# Surrogate-model predictions for real and hypothetical materials (not calculations)

Calculations on a Na2Te (111)/Lu2Sn2O7 (110) heterostructure with ML-r2SCAN+rVV10 with HSE06 band edges yield a valence-band offset (film minus the substrate) of 2.13 eV.

With ML-r2SCAN+rVV10 with HSE06 band edges, we obtain for a PbF2 (110)/MnTiO3 (10-14) heterostructure a valence-band offset (film minus the substrate) of -1.73 eV.

With ML-r2SCAN+rVV10 with HSE06 band edges, we obtain for a Dy2O2Te (103)/Ca3BiN (110) heterostructure, coincidence cell 3 (remark: 4f levels left out) a valence-band offset (film minus the substrate) of -1.83 eV.

With ML-r2SCAN+rVV10 with HSE06 band edges, we obtain for a TiO2 (100) [P4_2/mnm]/Zn2SnO4 (010) [spinel (110)] heterostructure, coincidence cell 3 a valence-band offset (film minus the substrate) of -0.03 eV.